(0 1 0)-oriented Cs1 Hf1 O3 Rb1 surface (Pnma); ML-r2SCAN+rVV10; ionization energy: 3.43 eV
LiRhSnO$_{4}$(110) surface (Imma, orthorhombic); ML-r2SCAN+rVV10; ionization energy: 5.03 eV
B$_{2}$SbP(110) surface (Cmmm, orthorhombic); ML-r2SCAN; ionization energy: 4.80 eV
Lu$_{3}$GaO$_{6}$(112) surface (P2$_{1}$/c, monoclinic); ML-r2SCAN+rVV10; ionization energy: 6.21 eV
Cs$_{2}$MnSe$_{2}$(101) surface (Ibam, orthorhombic); ML-r2SCAN; ionization energy: 2.83 eV
ZnInAsS(110) surface (Pmn2$_{1}$, orthorhombic); ML-r2SCAN; ionization energy: 5.43 eV
melilite-type Sr$_{2}$MnSi$_{2}$O$_{7}$(101) surface; ML-r2SCAN; ionization energy: 3.92 eV
Ba2Ga3Cu2AsSe2S5 (I-4m2), (112) surface; ML-r2SCAN; ionization energy: 4.94 eV